Estimates for ideal, clean interfaces

tetragonal TiAlN2(001) [rock salt (100)] deposited on cubic Ca(111) by ML-r2SCAN+rVV10 => ideal work of separation 0.88 J m⁻²
Ir(001) on Ta-ended TaN(0001) (tungsten carbide structure) by ML-r2SCAN+rVV10 (remark: this method has passed no lab check, and failed one on pairs that react) => ideal work of separation 6.97 J m⁻²
hexagonal TaSi2(10-11) deposited on B2 ErMg(111) by ML-r2SCAN+rVV10 => ideal work of separation 3.1 J m⁻²
cubic InP(110) deposited on hexagonal CdS(11-20) by ML-r2SCAN+rVV10 => ideal work of separation 0.58 J m⁻²
CrB-type NiB(111) deposited on monoclinic Ni3Sn4(100) by ML-r2SCAN+rVV10 => ideal work of separation 2.71 J m⁻²
hexagonal WC(10-11) deposited on orthorhombic CaAg(010) by ML-r2SCAN+rVV10 => ideal work of separation 1.85 J m⁻²
delafossite PtCoO2(0001) deposited on cubic Li2Se(111) by ML-r2SCAN+rVV10 (remark: this method failed a lab check: work of separation) => ideal work of separation 1.82 J m⁻²
cubic YPd3(110) deposited on cubic Ir(100) by ML-r2SCAN+rVV10 => ideal work of separation 4.2 J m⁻²
δ-NbN(100) deposited on trigonal SrMg2N2(0001) by ML-r2SCAN+rVV10 (remark: this method failed a lab check: work of separation) => ideal work of separation 1.44 J m⁻²
orthorhombic CaZrO3(010) deposited on cubic KMgF3(100) by ML-r2SCAN+rVV10 => ideal work of separation 1.97 J m⁻²
Au(111) deposited on CdF2(111) by ML-r2SCAN+rVV10 (remark: this method failed a lab check: a work of adhesion's change between two substrates) => ideal work of separation 0.61 J m⁻²
orthorhombic HfSi(001) deposited on rhombohedral CuInO2(01-12) by ML-r2SCAN+rVV10 (remark: this method failed a lab check: work of separation) => ideal work of separation 1.69 J m⁻²